Within ML-HSE06, LaLi₃Nb₂O₁₂Ti₂ (R3) (remark: without LO-TO splitting) is found to have a highest optical phonon frequency at Γ of 882 cm⁻¹.